ML estimates for possibly hypothetical materials (not simulated directly):

## a-Te$_{0.67}$P$_{0.25}$Al$_{0.08}$O$_{2.085}$
ML-r2SCAN+rVV10 results
remark: a learned potential made the glass
formation energy: -1.6 eV/atom